Machine-learning estimates, not calculations

At the estimated r2SCAN+rVV10 level, cubic Sr₃SnO(110)/D022 NbGa₃(101) shows a W_sep of 1.5 J m⁻².

According to estimated r2SCAN+rVV10, orthorhombic ZrSi(001)/rhombohedral CaMgC₂O₆(101̄4) (remark: this method failed a lab check: work of separation) has a W_sep of 1 J m⁻².

At the estimated r2SCAN+rVV10 level, Y(0001) on TiSi-ended Ti5Si3(10−11) (Mn5Si3 structure) (remark: this method has passed no lab check, and failed one on pairs that react) shows a W_sep of 2.9 J m⁻².

According to estimated r2SCAN+rVV10, cubic ScF₃(100)/tetragonal AgIn₅Se₈(001) has a W_sep of 0.3 J m⁻².

At the estimated r2SCAN+rVV10 level, B2 ErMg(110)/chalcopyrite CaGeN₂(110) (remark: this method failed a lab check: work of separation) shows a W_sep of 2.4 J m⁻².

According to estimated r2SCAN+rVV10, tetragonal Zr₃Si(110)/cubic ZrB₁₂(100) has a W_sep of 5.1 J m⁻².

At the estimated r2SCAN+rVV10 level, tetragonal Hf₂Si(211)/fcc Cu(111) shows a W_sep of 3.5 J m⁻².

According to estimated r2SCAN+rVV10, hexagonal LaGa₂(0001)/cubic DyH₂(110) has a W_sep of 1.6 J m⁻².

According to estimated r2SCAN+rVV10, cubic SrPd₂(100)/cubic FeS₂(100) (remark: this method failed a lab check: work of separation) has a W_sep of 1.7 J m⁻².

According to estimated r2SCAN+rVV10, tetragonal Ba₂SnO₄(001)/rhombohedral Ba₂NF(0001) has a W_sep of 0.4 J m⁻².

At the estimated r2SCAN+rVV10 level, hexagonal WC(101̄1)/tetragonal Hf₃Ge₂(110) shows a W_sep of 4.1 J m⁻².

According to estimated r2SCAN+rVV10, fluorite-type NiSi₂(111)/trigonal Sm₂O₂S(0001) (remark: this method failed a lab check: work of separation) has a W_sep of 2 J m⁻².

At the estimated r2SCAN+rVV10 level, orthorhombic IrSi(011)/CaCu5-type ThIr₅(101̄0) shows a W_sep of 3.7 J m⁻².

At the estimated r2SCAN+rVV10 level, hcp Os(101̄0)/tetragonal SnO₂(110) (remark: this method failed a lab check: work of separation) shows a W_sep of 1.8 J m⁻².

According to estimated r2SCAN+rVV10, fcc Ni(111)/cubic RbH(100) (remark: this method failed a lab check: work of separation) has a W_sep of 1.3 J m⁻².

At the estimated r2SCAN+rVV10 level, rhombohedral Y₂C(0001)/hexagonal Tc(0001) shows a W_sep of 3.4 J m⁻².